Output of a DFT surrogate for materials that may not exist (not calculations)

[ML-r²SCAN+rVV10 with HSE06 band edges] cubic InAs(111)A with a hexagonal Re(0001) overlayer (remark: this method failed a lab check): ΦBn = -0.14 eV
[ML-r²SCAN with HSE06 band edges] YPt3 on AlGaN2(10-10) (remark: this method failed a lab check): ΦBn = 2.17 eV